Machine-learned estimates follow: all values approximate what the named method would give, and none is a calculation or measurement. Some random noise has been added.

Note on the W–Si complex (W_Ga–Si_O) in beta-gallia (C2/m, no. 12): E_bind (isolated defects minus complex) for neutral defects with ML-predicted hybrid DFT (HSE06) is -1.4 eV.
The minimum segregation energy (interface minus semiconductor interior, at the most favourable site) for a substitutional carbon atom at the interface between Ru2Si (Co2Si type) and SiGe(110) (remark: an idealized interface), according to ML-predicted DFT (r2SCAN), is 0.66 eV.
In this work, the association energy (positive means attraction) for neutral defects for an O monovacancy adjacent to Sc in an interstitial position (V_O–Sc_i) in Si2N2O (Cmc2_1, No. 36) at the ML-predicted hybrid DFT (HSE06) level is about 2.58 eV.
Our ML-predicted DFT (r2SCAN) estimate of the interface segregation energy (lowest-energy interface site minus semiconductor bulk site) for substitutional beryllium at the interface between Hf2Cu and Si(100) (remark: an idealized interface) is about -2.1 eV.
In ML-predicted hybrid DFT (HSE06), the association energy (neutral defects, isolated defects minus complex) associated with W on Zn's site next to interstitial O in zinc-blende ZnSe (F-43m) is 4.2 eV.
At the ML-predicted DFT (r2SCAN) level, the segregation energy (negative when the best interface site is more stable than a site inside the semiconductor) for a substitutional antimony atom located at the Si(111)/Hf3Si2 boundary (remark: an idealized interface) is -1.1 eV.
Note that the ML-predicted DFT (r2SCAN) interfacial segregation energy (energy at the preferred interface site, taking the semiconductor interior as zero) for an interface between Mo and Si(111) containing the lithium interstitial (remark: an idealized interface) is -0.4 eV.
The ML-predicted hybrid DFT (HSE06) data give the pairwise binding energy for an adsorbed tantalum atom immediately neighbouring one selenium atom in place of a host S atom in 1L-WS2 (remark: all defects neutral) as -1.2 eV.
Applied to a substitutional Se impurity neighboring a substitutional Te impurity in Si-I, ML-predicted hybrid DFT (HSE06) gives the E_bind (neutral pair from neutral constituents, positive means attraction) as about 1.6 eV.
Going by ML-predicted DFT (r2SCAN), the interfacial dopant segregation energy for the lithium interstitial at the interface between ZrN0.19O1.71 and SiGe3(001) (remark: an idealized interface; a learned potential made the glass) should be -2.4 eV.
Checked the ML-predicted hybrid DFT (HSE06) E_b (neutral defects, energy released on pairing) for the V_O–Sb_Ti pair in rutile (titanium dioxide) and got about 0.4 eV.
Our ML-predicted hybrid DFT (HSE06) estimate of the E_b (neutral defects, positive = bound) for a defect pair of interstitial silver and a lattice vacancy in Si is 3.85 eV.
The ML-predicted DFT (r2SCAN) number for the segregation energy (final minus initial energy as the dopant leaves the semiconductor interior for the best interface site) of beryllium on the Si sublattice at the buried interface of Ta0.7Ga0.3O2.2-covered Si(100) (remark: an idealized interface; a learned potential made the glass) is -2.22 eV.
The predicted minimum segregation energy (interface minus semiconductor interior, at the most favourable site) for Zr0.9Y0.1O1.95 on Si(100) with an interstitial sulfur atom at the interface (remark: an idealized interface; a learned potential made the glass), using ML-predicted DFT (r2SCAN), is about -2.5 eV.
Next is a platinum–yttrium defect pair (Pt_Zn–Y_Zn) in wurtzite ZnO (P6₃mc, #186), where ML-predicted hybrid DFT (HSE06) puts the complex binding energy (energy released on pairing) for neutral pair from neutral constituents at 1.78 eV.
The short answer is that the ML-predicted hybrid DFT (HSE06) binding energy (positive if they attract) (between neutral defects) for a defect pair of a substitutional Bi dopant and a substitutional Ca dopant in diamond-cubic Ge is about 1.63 eV.
At the ML-predicted hybrid DFT (HSE06) level, the pair binding energy (neutral pair from neutral constituents, isolated defects minus complex) for the Zn_i–Co_i complex in zinc-blende SiC is 1.3 eV.
